Machine-learning estimates, not calculations

Compound  Space group  Case  Theory  Remark  Result
InGaZnO4  P2/m  B on Zn's site next to interstitial O, an ordered alloy  ML-predicted HSE  shallow levels aren't counted  trap level E_t − E_v (2+/+) 0.37 eV
4H-SiC  -  N–B complex (N_i–B_Si)  ML-predicted HSE  -  pairing energy for B_Si (q = -1) + N_i (q = -1) -> (B_Si-N_i) (q = -2) (energy released on pairing) 0.38 eV
Si  -  Li–In complex (LiSi–InSi)  ML-predicted HSE  -  pairing energy for neutral defects (energy released on pairing) 1.77 eV
Ge  -  Fe–B complex (Fe_i–B_Ge)  ML-estimated HSE  -  pairing energy for neutral defects (energy released on pairing) 0.94 eV
HfZrO4  Pc  Ga on Zr's site next to P on Zr's site, an ordered alloy  ML-predicted HSE  -  pairing energy for Ga_Zr (q = -1) + P_Zr (q = +1) -> (Ga_Zr-P_Zr) (q = 0) (energy released on pairing) 0.61 eV
theta-Al2O3  -  C–Be complex (C_i–Be_Al)  estimated HSE  -  pairing energy for Be_Al (q = -1) + C_i (q = +1) -> (Be_Al-C_i) (q = 0) (energy released on pairing) 1.44 eV
CuAu-I ordered In0.5Ga0.5As  -  Zn–Fe complex (ZnGa–FeGa), ordered alloy structure  surrogate HSE  -  pairing energy for Fe_Ga (q = 0) + Zn_Ga (q = -1) + h⁺ -> (Fe_Ga-Zn_Ga) (q = 0) (energy released on pairing) 0.14 eV
GaP  -  diffusion of interstitial Co, +1 charge state  surrogate r²SCAN  -  migration barrier 0.64 eV